Note: every value here is a machine-learned estimate of the named method's result; none was calculated or measured. Some random noise has been added.

Going by ML-predicted HSE06, the binding energy (neutral pair relative to its separate neutral parts, positive if bound) for the 1NN complex of an interstitial Mo atom with one Fe atom in place of a host Si atom in silicon should be about 2.3 eV.
The value we adopt for the ML-predicted r2SCAN interface segregation energy of PdGe on Ge(001) with the Li interstitial at the interface (remark: an idealized interface) is -0.8 eV.
The ML-predicted r2SCAN+rVV10 functional places the relaxed adhesion energy (work per area to split the interface, minimized over which surface keeps the impurity) for Al(001) bonded to TiSi2(111) (C54 structure) with B at 1/2 monolayer coverage in between (remark: this method has passed no lab check, and failed one on pairs that react) at about 2.0 J/m².
Question: For Si on the O sublattice immediately neighbouring an extra H atom between lattice sites in HfZrO4, what is the pair dissociation energy (energy needed to split the neutral pair into isolated neutral defects) in ML-predicted HSE06? Answer: about 2.5 eV.
In this work, the relaxed work of separation for Pd(111) on polar orthorhombic hafnia-type ZrO2(210) with an amount of S equivalent to 0.19 ML between them (remark: not checked against measurements) at the ML-predicted r2SCAN level is 0.6 J/m².
The entry for an interface holding 6.8 Cl atoms per square nanometre between Mo(110) and ZrN(110) (rock salt structure) (remark: not checked against measurements) records the ML-predicted r2SCAN relaxed interfacial work of separation as 0.3 J/m2.
Using ML-predicted r2SCAN, we find that the work of separation (relaxed separated slabs minus the joined interface, per unit area, with the impurity on its preferred side) for an overlayer of Be(0001) on B-ended TaB2(0001) (aluminium diboride structure) with 10.4 atoms of O per square nanometre at the buried interface (remark: not checked against measurements) is 1.2 J/m2.
For a system consisting of Ag substituting for W next to Mo at a site normally held by W in WSe2 (P63/mmc), the ML-predicted HSE06 binding energy (energy released when two neutral defects form a neutral pair) is 0.68 eV.
ML-predicted r2SCAN puts the segregation energy per dopant atom for a substitutional As atom in the interfacial region of Nb2Se3/Si(110) (remark: an idealized interface) at about -0.6 eV.
